Within ML-r2SCAN+rVV10, Sr₂Si₂Ge₂P₃ (space group C2/m) is found to have an atomisation energy per atom of 4.18 eV per atom. Within ML-DFT-HSE06, LuInCu₂Se₂Te₂ (space group P1) is found to have a R (below Eg) of 0.234. Within ML-DFT-r2SCAN, Al₂Sr₃Si₃ (space group Cmcm) is found to have an interband part of Im ε(ω) at a photon energy of 0.5 eV of 26.4. Al₂HgTe₄ (space group Pc) was studied in ML-r2SCAN and r2SCAN+rVV10, where its R (below Eg) equals 0.233. Within ML-DFT-r2SCAN, Ba3SrSn2 (space group Ibam) is found to have an estimated band gap volume deformation potential of 2.65 eV. Within ML-DFT-r2SCAN, Zn2In3 (space group Fdd2) is found to have an interband part of Im ε(ω) at a photon energy of 1.25 eV of 64. MoAlBiO₆ (space group Pmn2₁) was studied in ML-r2SCAN+rVV10, where its largest atomic magnetic moment equals 0.41 μB. Within ML-r2SCAN+rVV10, Hf(SeO3)2 (space group P21) is found to have an atomic volume of 15.2 Å^3/atom. Within ML-r2SCAN, against HSE06's band edges, a H interstitial defect (Hᵢ) in CuMg₂O₃ (space group P3̄m1) is found to have a deepest defect level measured from the nearest band edge of 0.79 eV. AuPt₂Ir (space group R3̄m) was studied in ML-DFT-r2SCAN, where its L* equals 88.1. TcGaH₂Br₈ (space group P1̄) was studied in ML-r2SCAN+rVV10, where its estimated lowest direct bandgap equals 0.74 eV. Within ML-r2SCAN+rVV10, PbBa₃S₄ (space group Cmmm) is found to have an estimated derivative of the smallest direct gap with respect to ln V of 2.51 eV.